Predictions of a model fitted to DFT for real and hypothetical materials (not calculations)

At the ML-r2SCAN+U and HSE06 level, Co3CrO6 (space group P-31m) shows an electronic permittivity of 6.03.